Calculated results with some random noise added

Formula; Symmetry; Case; Theory; Remark; Result
α-Al₂O₃; -; defect pair of substitutional N on the O site and substitutional F on the O site; approximate HSE06 hybrid DFT; -; (0/−2) transition level above the valence band 7.6 eV
diamond cubic Si; Fd3̄m, cubic; defect pair of a Cl interstitial and a Sn substitutional; approximate HSE06 hybrid DFT; Sn_Si–Cl_i(+1) is lower with its parts further apart; (+1/0) donor level above the valence band 1.2 eV
alpha-quartz SiO2; P3221; Zr on Si's site next to interstitial O; approximate HSE06 hybrid DFT; -; Eb for Zr_Si⁰ + Oᵢ⁺¹ ⇌ (Zr_Si-Oᵢ)⁺¹ (positive means attraction) 1.04 eV
B4 ZnO; -; defect pair of substitutional Mg on the Zn site and substitutional In on the Zn site; approximate HSE06 hybrid DFT; -; Eb for neutral defects (positive means attraction) -0.82 eV
alpha-SnO; -; defect pair of a H interstitial and substitutional K on the Sn site; approximate HSE06 hybrid DFT; -; Eb for EF at the CBM (positive means attraction) 0.68 eV
2H-MoS₂; -; defect pair of substitutional Ti on the Mo site and substitutional P on the S site; approximate HSE06 hybrid DFT; at or just beyond a band edge in HSE06; (0/−1) acceptor level above the valence band -0.26 eV
monoclinic HfO2; P21/c; Ca on Hf's site next to F on O's site; approximate HSE06 hybrid DFT; -; Eb for Ca_Hf⁻² + F_O⁺¹ ⇌ (Ca_Hf-F_O)⁻¹ (positive means attraction) 0.89 eV
indium gallium zinc oxide InGaZnO₄; P2/m, monoclinic; defect pair of substitutional Li on the Zn site and substitutional Li on the Zn site, chemically ordered alloy; approximate HSE06 hybrid DFT; -; Eb for Li_Zn⁻¹ + Li_Zn⁰ ⇌ (Li_Zn-Li_Zn)⁻¹ (positive means attraction) 0.17 eV
A-type La₂O₃; -; defect pair of a La vacancy defect and substitutional Si on the La site; approximate HSE06 hybrid DFT; "the host may rearrange around Si_La–v_La(0); Si_La–v_La can rearrange into a lower defect; the host may rearrange around v_La(0)"; Eb for neutral defects (positive means attraction) 4.59 eV
4H-SiC; -; defect pair of an O interstitial and substitutional P on the Si site; approximate HSE06 hybrid DFT; -; (+1/−1) transition level above the valence band 2.17 eV
wurtzite GaN; P6₃mc, hexagonal; defect pair of substitutional P on the N site and substitutional Mn on the Ga site; approximate HSE06 hybrid DFT; -; (0/−1) acceptor level above the valence band 2.25 eV
MgO; Fm-3m; N on O's site next to interstitial H; approximate HSE06 hybrid DFT; -; Eb for N_O⁻¹ + Hᵢ⁺¹ ⇌ (N_O-Hᵢ)⁰ (positive means attraction) 2.6 eV
GeO₂; P3₁21, trigonal; Ni hopping between interstitial positions, α-quartz, doubly positive, unpaired electrons: 2; approximate r2SCAN meta-GGA; -; Em along [0 0 1] 0.42 eV
CaF2; Fm-3m; Na on Ca's site next to a vacancy of Ca; approximate HSE06 hybrid DFT; the host may rearrange around Na_Ca–v_Ca(-1); (−1/−2) double acceptor level above the valence band 2.48 eV
zinc-blende InP; F4̄3m, cubic; defect pair of a H interstitial and substitutional Si on the In site; approximate HSE06 hybrid DFT; -; Eb for neutral defects (positive means attraction) 1.28 eV
AlN; P63mc; W migration by the interstitial mechanism, wurtzite, charge +2, unpaired electrons: 2; approximate r2SCAN meta-GGA; -; migration energy barrier Em parallel to the (0 0 1) plane 2.07 eV
β-Ga₂O₃; -; defect pair of a Li interstitial and substitutional N on the O site; approximate HSE06 hybrid DFT; -; Eb for N_O⁰ + Liᵢ⁺¹ ⇌ (N_O-Liᵢ)⁺¹ (positive means attraction) -0.32 eV
ordered Hf₀.₅Zr₀.₅O₂; Pc, monoclinic; defect pair of interstitial O and substitutional W on the Hf site, chemically ordered alloy; approximate HSE06 hybrid DFT; "W_Hf–O_i(-5) may not be converged; some electrons of W_Hf–O_i(-5) may be the host's own"; (−2/−5) transition level above the valence band 4.74 eV
zinc-blende ZnSe; F-43m; vacancy of Zn next to a vacancy of Zn; approximate HSE06 hybrid DFT; v_Zn–v_Zn can rearrange into a lower defect; Eb for Vac_Zn⁻² + Vac_Zn⁻¹ ⇌ (Vac_Zn-Vac_Zn)⁻³ (positive means attraction) -0.39 eV
titanium oxide TiO₂; I4₁/amd, tetragonal; Br hopping between interstitial positions, anatase, singly positive; approximate r2SCAN meta-GGA; -; 3D migration barrier 0.93 eV
2H-WSe₂; -; defect pair of a H interstitial and substitutional Cl on the Se site; approximate HSE06 hybrid DFT; -; Eb for Cl_Se⁺¹ + Hᵢ⁺¹ ⇌ (Cl_Se-Hᵢ)⁺² (positive means attraction) -0.59 eV
lithium tantalum oxide LiTaO₃; R3c, rhombohedral; Cu hopping between interstitial positions, rhombohedral, singly positive; approximate r2SCAN meta-GGA; -; migration energy barrier Em parallel to the (0 0 1) plane 0.97 eV
YOF; R3̄m, rhombohedral; Zn hopping between interstitial positions, rhombohedral, doubly positive; approximate r2SCAN meta-GGA; -; migration energy barrier Em parallel to the (0 0 1) plane 2.51 eV
sinoite (Si₂N₂O); -; defect pair of substitutional P on the Si site and substitutional C on the N site; approximate HSE06 hybrid DFT; -; Eb for C_N⁻¹ + P_Si⁺¹ ⇌ (C_N-P_Si)⁰ (positive means attraction) 1.14 eV